Machine-learning estimates, not calculations

ML-r²SCAN+rVV10 gives the HoMg(110) (Pm-3m)/tungsten(100) (Im-3m) interface a work of separation (WoS) of 3.68 J m⁻².
ML-r²SCAN+rVV10 predicts that the nickel antimonide (10-10) (P6_3/mmc)/titanium(10-11) (P6_3/mmc) interface has a work of separation (WoS) of 3.2 J m⁻².
ML-r²SCAN+rVV10 gives the LaPd3(111) (Pm-3m)/Hf3AlN(001) (Cmcm) interface a work of separation (WoS) of 2.89 J m⁻².
ML-r²SCAN+rVV10 gives the dihafnium sulfide (10-10) (P6_3/mmc)/niobium arsenide (101) (I4_1md) interface a work of separation (WoS) of 3.21 J m⁻².
ML-r²SCAN+rVV10 predicts that the MgPd(110) (Pm-3m)/LaZn(110) (Pm-3m) interface has a work of separation (WoS) of 2.08 J m⁻².
ML-r²SCAN+rVV10 gives R-3m Y2C(0001) on P63/mmc Er(10-11) a work of separation (WoS) of 2.02 J m⁻².
ML-r²SCAN+rVV10 predicts that the Co2FeAl(100) (Fm-3m)/strontium zirconate (100) (Pm-3m) interface (remark: this method failed a lab check: work of separation) has a work of separation (WoS) of 2.82 J m⁻².
ML-r²SCAN+rVV10 predicts that F-43m InSb(110) on F-43m BeTe(110) has a work of separation (WoS) of 0.28 J m⁻².
ML-r²SCAN+rVV10 gives the PtSn2(110) (Fm-3m)/lanthanum aluminate (110) (Pm-3m) interface (remark: this method failed a lab check: work of separation) a work of separation (WoS) of 0.77 J m⁻².
ML-r²SCAN+rVV10 predicts that the AuZn(110) (Pm-3m)/Co2FeAl(111) (Fm-3m) interface has a work of separation (WoS) of 3.29 J m⁻².
ML-r²SCAN+rVV10 predicts that the scandium monosulfide (100) (Fm-3m)/bismuth disulfide (10-1) (C2/m) interface (remark: this method failed a lab check: work of separation) has a work of separation (WoS) of 1.02 J m⁻².
ML-r²SCAN+rVV10 predicts that the PrPt2(111) (Fd-3m)/CuAu(101) (P4/mmm) interface has a work of separation (WoS) of 2.77 J m⁻².